In place of calculations or measurements, all entries below give a machine-learned model's estimate of what the named method would yield. Some random noise has been added.

For the nearest-neighbour configuration of substitutional O on the Ge site and the Zr-on-Ge substitution in SiGe, ordered as zinc blende (the real alloy is random), the binding energy (neutral pair relative to its separate neutral parts, positive if bound) expected from ML-HSE06 is 1.8 eV.
Property: relaxed separation energy per unit area; system: the Ir(111)/rock salt-type KCl(001) boundary decorated with 0.73 ML of Cl (remark: this method failed a lab check: a work of adhesion's change between two substrates); ML-r2SCAN+rVV10 value: 0.2 J/m2.
We report the ML-r2SCAN best-site segregation energy for the Co_i defect at the interface that SiGe(001) forms with GdSi (remark: an idealized interface) as -3.49 eV.
Applied to the Na(110)/rock salt-type BaO(001) interface after the addition of F at a coverage of 0.40 ML (remark: this method failed a lab check: a work of adhesion's change between two substrates), ML-r2SCAN+rVV10 gives the relaxed interfacial work of separation as 0.4 J/m2.
According to ML-r2SCAN, the segregation energy per atom (most stable interface position minus a position inside the semiconductor) for N on a host lattice site at the junction of C49-TiSi2 (C49) and SiGe(001) (remark: an idealized interface) equals about -3.4 eV.
Using ML-HSE06, we find that the binding energy (cost of moving the two defects far apart, all species neutral) for the 1NN complex of Pt at a site normally held by Ti with the Cr interstitial in TiO2 (P42/mnm) is 2.4 eV.
Result for an overlayer of Pt(111) on B-type pentoxide-type Nb2O5(111) with F at 13.9 atoms per nm² at the buried interface (remark: not checked against measurements), ML-r2SCAN level, relaxed interfacial work of separation: 0.6 J/m².
Result for vanadium at an interstitial site added to a complex of one vacancy and two P on adjoining lattice sites in Si, ML-HSE06 level, neutral-interstitial binding energy: 3.1 eV.
The ML-HSE06 prediction for the trapping energy (energy released when the neutral cluster binds one more neutral interstitial) of the complex formed when an interstitial F atom joins a cluster of four Te substituted next to a vacancy in germanium is 1.24 eV.
The ML-r2SCAN number for the interfacial dopant segregation energy of the Te-on-Si substitution at the interface that SiGe(001) forms with amorphous La0.9Ga0.1O1.5 (remark: an idealized interface; a learned potential made the glass) is -0.6 eV.
ML-HSE06 neutral-interstitial binding energy for the Na_i defect held at a vacancy whose nearest neighbours include four C in Si (Fd-3m): 4.93 eV.
The ML-HSE06 result for the binding energy (separated minus paired, all defects neutral) of the first-neighbour pair formed by substitutional Co on the Ge site and C substituting for Ge in Ge is about 0.7 eV.
If ML-HSE06 is used for an interstitial Sc atom paired with the Al-on-Si substitution at nearest-neighbour distance in SiGe (F-43m), the resulting binding energy (drop in energy from two distant neutral defects to one neutral pair) is 1.51 eV.
With ML-HSE06, the defect-pair binding energy (all species neutral, positive for attraction) for the Au interstitial and the Fe_B substitutional defect on neighbouring sites in zinc-blende BAs is 2.8 eV.
The ML-r2SCAN functional places the best-site segregation energy (interface minus semiconductor interior) for the TaSi2/Ge(110) interface with Sb at a site normally held by Ge (remark: an idealized interface) at about -1.15 eV.
[ML-HSE06] The pair binding energy (energy of the isolated neutral defects minus that of the neutral pair) for a pair of adjacent defects in Si (Fd-3m) comprising an extra W atom between lattice sites and N at an interstitial site is 1.4 eV.
The table lists the ML-HSE06 complex binding energy (sum of the two neutral formation energies minus that of the neutral pair) for germanium containing W at an interstitial site and Au on the Ge sublattice as nearest neighbours as about 1.4 eV.
Result for one Mn atom in an interstitial position directly beside Se substituting for S in bulk 2H-MoS2, ML-HSE06 level, neutral complex binding energy: about 0.10 eV.
